# Values estimated by a neural network for real and hypothetical materials (not first-principles results)

ML-r²SCAN gives Al5CuSe8 in F-43m, #216 a maximum clamped-film piezoelectric constant e_31,f of 0.058 C m⁻².

ML-r²SCAN + spin-orbit coupling gives AlIrNbLi in F-43m, #216 a r2SCAN band gap with spin-orbit coupling of 0.54 eV.